compound & symmetry & method & shear modulus G [GPa] \\
\hline
C16H12O10 & P-1, #2 & ML-r2SCAN & 7.6 \\